Q: What does ML-r2SCAN give for a (110)-oriented surface of La2MgSi2 [P4/mbm]?
A: The work function is 3.1 eV.